A fitted model's guesses for possibly hypothetical materials (not calculations).

formula & space group & system & functional & remark & result \\
\hline
SrZnZr$_2$N$_4$ (strontium zinc zirconium nitride) & Cmcm, #63 & Sr and Zn on each other's sites, charge: 0 & ML-DFT-r2SCAN & - & swap energy ΔE$_{swap}$ for two nearby atoms 4.8 eV \\
Ru(0001) on TiO2(100) (rutile structure) & - & - & ML-r²SCAN+rVV10 with HSE06 band edges & - & electron Schottky barrier 0.5 eV \\
non-crystalline Y$_2$O$_3$-Al$_2$O$_3$-HfO$_2$-Ta$_2$O$_5$ (25 mol% Y$_2$O$_3$, 23.4 mol% Al$_2$O$_3$ and 7.8 mol% Ta$_2$O$_5$, balance HfO$_2$) & - & - & ML-r²SCAN+rVV10 & a learned potential made the glass & energy of formation -3.6 eV per atom \\
Mn2Cu2Sn3 & Pnma & (101) surface & ML-DFT-r2SCAN & - & surface energy γ 0.9 J m-2 \\
TiPoO$_4$ & Pnc2, #30 & - & ML-DFT-r2SCAN & - & electron effective mass 2.0 mₑ \\
K$_6$Si$_2$O$_7$ & P2$_1$/c, #14 & vacant K site, in the growth that favours it most & ML-r²SCAN with HSE06 band edges & further charges may be stable & defect formation energy with E$_F$ halfway between the VBM and CBM -0.2 eV \\
beta-Th & - & dilute Ge solute & ML-DFT-r2SCAN & - & solution energy relative to the elemental solute -1.0 eV \\
Au$_3$Cu/4H-SiC(0001) & - & - & ML-DFT-r2SCAN & - & areal energy density of the interface 1.4 J m-2 \\
NaAlSi$_2$P$_4$ & I$\bar{4}$2m, #121 & - & ML-HSE06+D3 & - & high-frequency dielectric constant ε$_∞$ 8 \\
amorphous B44Na21Si18Ge17 oxide & - & - & ML-r²SCAN with HSE06's shift & a learned potential made the glass; this method failed a lab check & estimated Tauc gap 5.8 eV \\
TiN(001)/CrB-structured TaB(101) interface & - & - & ML-r²SCAN+rVV10 & this method failed a lab check & work of interfacial separation per unit area 2.5 J m-2 \\
C6H11N3O3 & P21 & - & ML-GW (G0W0 from r²SCAN) & - & estimated band gap E$_g$ 7.7 eV \\
PbSeS$_3$ & P2$_1$/m, #11 & - & ML-DFT-r2SCAN & - & estimated band gap E$_g$ 1.0 eV \\
Cs2BeF4 & Pnma & - & ML-DFT-r2SCAN & - & high-frequency dielectric constant ε$_∞$ 2.2 \\
cubic NdZn(110) on a rhombohedral ZrCl$_2$(0001) substrate, coincidence cell 2 & - & - & ML-r²SCAN+rVV10 & this method failed a lab check & interface separation energy 0.5 J m-2 \\
SrW$_2$O$_7$ (strontium tungsten oxide) & P2$_1$/c, #14 & temperature: 300 & ML-DFT-r2SCAN & - & r2SCAN-BTE orientationally averaged lattice thermal conductivity at 300 K in the isotopically pure limit 1.2 W/m-K \\
intermetallic Ca$_3$Fe$_4$Au$_2$ & C2/m, #12 & - & ML-DFT-r2SCAN & - & heat of formation -0.1 eV per atom \\
FePaO$_4$ (iron protactinium oxide) & P4/mmm, #123 & - & ML-DFT-r2SCAN & - & estimated band gap E$_g$ 1.2 eV \\
Pd$_2$Ga/InGaAs$_2$(110) & - & - & ML-DFT-r2SCAN & - & areal energy density of the interface 0.7 J m-2 \\
In(101)/B-terminated aluminium diboride-structured ScB$_2$(11$\bar{2}$1) interface & - & - & ML-r²SCAN+rVV10 & this method failed a lab check & work of interfacial separation per unit area 1.9 J m-2 \\
cubic NbN(100)/ZnZrO$_3$(0001) (R$\bar{3}$) Schottky contact, coincidence cell 3 & - & - & ML-r²SCAN+rVV10 with HSE06 band edges & this method failed a lab check & electron Schottky barrier 0.9 eV \\
non-crystalline SiO$_2$-Al$_2$O$_3$-B$_2$O$_3$ (25.5 mol% Al$_2$O$_3$ and 8.7 mol% B$_2$O$_3$, balance SiO$_2$) & - & - & ML-r²SCAN with HSE06's shift & a learned potential made the glass; this method failed a lab check & estimated Tauc gap 6.6 eV \\
Si$_4$C$_3$AsF & P2$_1$3, #198 & (201) surface plane & ML-DFT-r2SCAN & - & ionization potential (IP) 5.3 eV \\
AgCuOTe & P4/nmm, #129 & - & ML-DFT-r2SCAN & - & bulk modulus B 72 GPa \\
C$_{15}$H$_{12}$CoCl$_6$O$_3$ & P$\bar{1}$, #2 & - & ML-r²SCAN+rVV10 & - & electron effective mass 19 mₑ \\
HgW4S8 & Amm2 & - & ML-DFT-HSE06 & - & estimated band gap E$_g$ 1.3 eV \\
LiRa$_2$ReO$_6$ (lithium radium rhenium oxide) & Fm$\bar{3}$m, #225 & - & ML-r²SCAN, quasi-harmonic to first order & - & direction-averaged linear expansion coefficient α$_L$(300 K) computed with the r2SCAN functional 19 10⁻⁶/K \\
ZnYMgNbO$_6$ & Cm, #8 & - & ML-DFT-r2SCAN & - & low-frequency dielectric constant 24 \\
CrSnSbO$_6$ & P4$_2$nm, #102 & (110) surface plane, from the bulk band edges & ML-DFT-HSE06 & - & ionization potential (IP) 8.5 eV \\
BaCaAl$_4$Sn$_2$O$_{12}$ & P$\bar{1}$, #2 & (010) surface plane & ML-RPBE & - & ΔE_N (RPBE) 2.4 eV \\
Sr$_3$Sn$_2$Se$_5$ (strontium tin selenide) & C2, #5 & vacant Sr site, in the growth that favours it most & ML-r²SCAN+rVV10 with HSE06 band edges & further charges may be stable & defect formation energy with E$_F$ halfway between the VBM and CBM 0.0 eV \\
Ca3YMn2Fe14WO30 & #8 & - & ML-r²SCAN+U and HSE06 & - & low-frequency dielectric constant 21 \\